ML estimates for materials that may not exist

ML-r²SCAN+rVV10 run on Na3Sm2YO6 (C2/m, monoclinic) finished: CBM effective mass = 0.7 m_e
ML-r²SCAN+rVV10 run on CaHfCl6 (P-31c) finished: CBM effective mass = 6 m_e
ML-r²SCAN+U run on NiZrTeO6 (P-31c, trigonal) finished: CBM effective mass = 0.7 m_e
ML-r²SCAN+U run on Ba2NiHfO6 (P-3m1, trigonal) finished: CBM effective mass = 4 m_e
ML-r²SCAN+rVV10 run on K2BiHCl6 (P1, triclinic) finished: CBM effective mass = 1.9 m_e
ML-r²SCAN run on ordered Cd0.25Zn0.75S (Pm, monoclinic) finished: CBM effective mass = 0.20 m_e
ML-r²SCAN run on Ba2ZnO2Te (R3c) finished: CBM effective mass = 0.4 m_e
ML-r²SCAN run on Ba3Zr2O7 (Imm2) finished: CBM effective mass = 0.7 m_e
ML-r²SCAN+U run on Cs2KAl3Tl6F18 (P-1, triclinic) finished: CBM effective mass = 0.9 m_e
ML-r²SCAN+U run on CsCoScCl6 (C2, monoclinic) finished: CBM effective mass = 29 m_e
ML-r²SCAN run on Mg3Zn9Te4Se6S2 (Cc, monoclinic) finished: CBM effective mass = 0.17 m_e
ML-r²SCAN+U run on GaMnO4 (I41/amd, tetragonal) finished: CBM effective mass = 3 m_e